# Neural-network predictions

Q: What does ML-r2SCAN+rVV10 give for amorphous La51Hf40Mg9 oxynitride with 50% N (remark: a learned potential made the glass)?
A: The Young's modulus (Y) is 95 GPa.

Q: What does ML-DFT-r2SCAN give for Co0.88La0.12 metallic glass (remark: a learned potential made the glass; the modulus is about 15% above a fully relaxed glass's)?
A: The Young's modulus (Y) is 102 GPa.

Q: What does ML-r2SCAN+rVV10 give for a-Hf0.53Nb0.35Ta0.12O2.23 (remark: a learned potential made the glass)?
A: The Young's modulus (Y) is 111 GPa.

Q: What does ML-DFT-r2SCAN give for Fe0.35Zr0.23Y0.22Li0.2 metallic glass (remark: a learned potential made the glass; the modulus is about 15% above a fully relaxed glass's)?
A: The Young's modulus (Y) is 51.0 GPa.